Estimates, from a fitted model

Columns: ML-estimated total thermal conductivity [W/(m K)]; ML-estimated highest zone-centre phonon frequency [cm⁻¹]; ML-estimated bulk modulus [gigapascals]; ML-estimated enthalpy of formation ΔH_f [eV atom⁻¹]
Ge<sub>4</sub>Bi<sub>2</sub>S<sub>7</sub> [R-3m] = 1.06 344 34.9 -0.42
NaTi<sub>2</sub>GeS<sub>6</sub> = 1.24 446 33.3 -1.2
Cu0.82Mn0.18SeO3 = 2.25 821 52 -1.0
CaSe<sub>3</sub> = 1.30 263 36.0 -1.1
KAg<sub>5</sub>Bi<sub>2</sub>Se<sub>6</sub> = 0.227 195 37.2 -0.34
Cs<sub>4</sub>TbBr<sub>6</sub>Cl = 0.454 182 14.1 -2.2
Er<sub>0.1164</sub>In<sub>1.8236</sub>Ge<sub>1.59</sub>Te<sub>5</sub> = 0.61 263 31.8 -0.30
Sn<sub>1.03</sub>Te<sub>0.97</sub>Se<sub>0.03</sub> = 2.66 51.5 38.0 -0.31
ScMoN<sub>3</sub> = 9.9 902 134 -1.0
Nd<sub>3</sub>Tl<sub>3</sub>GaAgTe<sub>8</sub> = 0.425 172 34.2 -1.0
Li<sub>0.81</sub>Ag<sub>0.19</sub>InSe<sub>2</sub> = 2.17 336 36.5 -0.9
CeMn2Se4 = 1.36 239 51 -1.3
Be<sub>2</sub>Er<sub>2</sub>O<sub>5</sub> = 3.91 903 177 -3.5
Lu<sub>6</sub>WO<sub>12</sub> = 2.53 808 162 -3.6
dimagnesium carbide = 20.3 405 98 -0.06
NBr<sub>3</sub> = 1.33 793 8.0 0.20